Predictions of a model fitted to DFT for materials that may not exist (not calculations):

Calculations on the (112) surface of Li2HfTeSe2 (space group Imm2) with ML-RPBE yield a *CO adsorption energy ΔE from RPBE of -0.57 eV.

Calculations on a-Ta0.75Mg0.25O2.125 with ML-r2SCAN meta-GGA (remark: a learned potential made the glass) yield a formation energy per atom (ΔEf) of -2.90 eV/atom.

Calculations on a-Te0.33Zn0.33Zr0.2Sn0.14O1.67 with ML-r2SCAN+rVV10 (remark: a learned potential made the glass) yield a formation energy per atom (E_form) of -1.95 eV/atom.

With ML-r2SCAN+rVV10, we obtain for LiAsNpS4 (space group P1) a predicted band gap Eg of 0.85 eV.

Calculations on P on Ge's site in HgZn3GeN4 (space group I41/a) with ML-HSE06 hybrid DFT (remark: further charges may be stable) yield an ε(+/0) − Ev of 1.39 eV.

Calculations on ordered Ti0.5Hf0.5Ir (space group Cmmm) with ML-r2SCAN meta-GGA yield a free-carrier plasma frequency of 5.42 eV.

With ML-r2SCAN meta-GGA, we obtain for Sc6MoO12 (space group R-3) a static dielectric constant ε0 of 40.2.

With ML-r2SCAN meta-GGA, we obtain for N and Er on each other's sites in Er2Si4CN6 (space group P21/c) (charge: 0) an energy required to interchange two atoms on nearby lattice sites of 9.99 eV.